Estimated by a model fitted to DFT

When an iron(110)/Ti-terminated pentatitanium trisilicide (10−11) stack is calculated with ML-estimated r²SCAN+rVV10 (remark: this method has passed no lab check, and failed one on pairs that react), the work of separation is 4.25 J/m².

We ran ML-estimated r²SCAN+rVV10 on niobium digermanide (10-10) with a Zr2Ni(211) overlayer and found that its work of separation is 3.71 J/m².

We ran ML-estimated r²SCAN+rVV10 on cesium dichloroiodide (10-11) with a zirconium diboride (0001) overlayer (remark: this method failed a lab check: work of separation) and found that its work of separation is 2.68 J/m².

We ran ML-estimated r²SCAN+rVV10 on a barium(110)/zinc metatitanate (0001) stack (remark: this method failed a lab check: a work of adhesion's change between two substrates) and found that its work of separation is 1.76 J/m².

We ran ML-estimated r²SCAN+rVV10 on P-3m1 TiTe2(0001) on P6322 Ni3N(0001) and found that its work of separation is 1.71 J/m².

We ran ML-estimated r²SCAN+rVV10 on BaNb4O6(001) with a hafnium(10-11) overlayer and found that its work of separation is 2.82 J/m².

We ran ML-estimated r²SCAN+rVV10 on zinc selenide (110) with a calcium monophosphide (10-10) overlayer and found that its work of separation is 0.98 J/m².

We ran ML-estimated r²SCAN+rVV10 on trinickel silicide (111) with a trititanium aluminide (0001) overlayer and found that its work of separation is 4.68 J/m².